Predictions of a model fitted to DFT for real and hypothetical materials (not first-principles results)

monoclinic Y6DySe2S3 (space group C2/m) | ML-r2SCAN+rVV10 | K/G 1.88
tetragonal ordered Hf0.5Zr0.5Ni2Ge2 (space group I-4m2) | ML-r²SCAN | K/G 2.55
triclinic Ag4Zn3Co2 (space group P-1) | ML-r²SCAN | K/G 3.15
tetragonal Ca4Mg3Au (space group P4/mmm) | ML-r²SCAN | K/G 2.08
tetragonal Sr2Nb3Zn3Sb3Mo3 (space group I4/mmm) | ML-r²SCAN | K/G 1.98
CsRb6MgTlF10 (space group P21/m) | ML-r²SCAN | K/G 2.30
PdTiO2 (space group Pmm2) | ML-r2SCAN+U | K/G 3.82
monoclinic Sr2GaSnP (space group P21/m) | ML-r2SCAN+rVV10 | K/G 1.68
monoclinic Sc8Ni2Ga (space group C2/m) | ML-r²SCAN | K/G 2.36
rhombohedral Al6Te (space group R-3m) | ML-r²SCAN | K/G 2.42
hexagonal RhAuGa (space group P63/mmc) | ML-r²SCAN | K/G 4.53
orthorhombic MgAgPd2 (space group Pmmn) | ML-r²SCAN | K/G 2.83
LaBi2NO7 (space group Imma) | ML-r²SCAN | K/G 2.97
orthorhombic Ni4B (space group Pmmn) | ML-r²SCAN | K/G 3.27
tetragonal ordered Sr0.5Ca0.5In0.5Ga0.5 (space group P4/nbm) | ML-r²SCAN | K/G 1.53
tetragonal Pd4PtGa5 (space group P4/mmm) | ML-r²SCAN | K/G 5.67